Estimates for ideal, clean interfaces

ML-predicted r2SCAN+rVV10 gives the NbSb2(20-1)/PtSi(011) interface an ideal work of separation of 1.65 J/m².

ML-predicted r2SCAN+rVV10 gives P63/mcm Ti5Si3(10-10) on F-43m TiNiSn(110) (remark: this method failed a lab check: work of separation) an ideal work of separation of 3.77 J/m².

ML-predicted r2SCAN+rVV10 gives P63/mmc Co(10-11) on Pnnm CrB4(001) an ideal work of separation of 4.67 J/m².

ML-predicted r2SCAN+rVV10 predicts that P6/mmm YB2(10-11) on Fddd RuAl2(001) (remark: this method failed a lab check: work of separation) has an ideal work of separation of 2.56 J/m².